According to ML-r2SCAN+U shifted to the HSE06 gap, F$_{3}$OSn$_{2}$ [Cm] has a static electronic birefringence of 0.122.